Estimates, from a fitted model

# ML-estimated relative permittivity
CaZr2Rb2O6 18
W0.2S0.8 7.1
RbPd 9
CoZrO3 18
CaAg2Hg2O4 10
Sr6Ca2Tm2Ta4O21 24
LaRh3Co4O12 (R32, rhombohedral) 16
WTi2S6 49